Estimates for ideal, clean interfaces

We ran ML-r2SCAN+rVV10 on Mg(0001) covered by Re(10-11) and found that its work of separation is 3.1 J m-2. We ran ML-r2SCAN+rVV10 on Pd(001) on Sn-ended SrSnO3(010) (orthorhombic perovskite structure) (remark: this method failed a lab check: a work of adhesion's change between two substrates) and found that its work of separation is 1.87 J m-2.